Estimates, from a fitted model

Columns: ML-estimated Debye temperature [K]; ML-estimated melting point [K]
PbRhLa = 200 1559
LiBa2As7 = 230 1202
TiTaPd = 290 1823
Sr2LiCoAs2 = 270 1375
LaP2Ge2 = 340 1381
FePdYb = 220 1296
SnReTa = 250 2054
P2Ir2Au = 280 1611